Q: What does ML-r²SCAN give for T2 phase W₅SiB₂?
A: The heat of formation is -0.25 eV/atom.

Q: What does ML-r²SCAN on a learned potential's paths give for Ge migration by the vacancy mechanism in HfGe2 in Cmcm (path: the easiest)?
A: The activation barrier for hopping is 0.26 eV.

Task: estimate the ML-r²SCAN result for As and Ru on each other's sites in ZnRu2As2 in I4/mmm (charge: 0).
Answer: energy required to interchange two atoms on nearby lattice sites 3.28 eV

Task: estimate the ML-r²SCAN result for Ge₂ReO₆ (0001) in P-31m, trigonal.
Answer: γ_surf 1.65 J/m²

Q: What does ML-HSE06 with spin–orbit coupling give for the InₓGa₁₋ₓP (x = 0.75)/Al₀.₅Ga₀.₅As₀.₆₂₅P₀.₃₇₅ heterojunction on In₀.₂₅Al₀.₇₅P(001) (remark: this method failed a lab check)?
A: The valence band offset E_v(In₀.₇₅Ga₀.₂₅P) − E_v(Al₀.₅Ga₀.₅As₀.₆₂₅P₀.₃₇₅) is 0.11 eV.

Q: What does ML-r²SCAN+rVV10 give for ScPSe4 in P-1 (at 300 K)?
A: The lattice thermal conductivity κ_pure of isotopically pure material is 1.89 W/mK.

Task: estimate the ML-r²SCAN result for the (011) surface of CaMg3O4 in Imm2.
Answer: E_vac − E_VBM 4.44 eV

Task: estimate the ML-r²SCAN+rVV10 with HSE06 band edges result for a vacant Sr site (Va_Sr) in LiSr₇Bi₃Te₃ in R3, rhombohedral (optimal growth conditions for forming the defect) (remark: further charges may be stable).
Answer: defect formation enthalpy with the Fermi energy at midgap 1.31 eV

Task: estimate the ML-r²SCAN result for a CoRu gate electrode on a-HfO₂, with 2 interfacial O atoms per nm² (remark: a learned potential made the glass).
Answer: unrelaxed interfacial separation energy per unit area 2.16 J/m²

Task: estimate the ML-GGA-PBEsol result for the (0001) surface of LaHf6N9 in R-3.
Answer: E_vac − E_VBM 2.47 eV

Task: estimate the ML-r²SCAN+rVV10 result for CaLaBiTe in P-1, triclinic.
Answer: κ_L (avg., isotopically pure, 300 K, r2SCAN-BTE) 4.8 W/mK

Q: What does ML-r²SCAN give for the Cu–Fe antisite pair in Cu₄FeGe₂S₇ in C2, monoclinic (charge: 0)?
A: The energy required to interchange two atoms on nearby lattice sites is 0.18 eV.